Machine-learning estimates, not calculations

ML-HSE06 run on diamond cubic Si, complex of the Ni_i defect and Cr at an interstitial site at nearest-neighbour separation finished: binding energy, neutral complex from neutral partners = 0.3 eV
estimated HSE06 run on 4H-SiC [P63mc], nearest-neighbor pair of a C vacancy and Na on the C site finished: pair binding energy at total charge +1 = 3.47 eV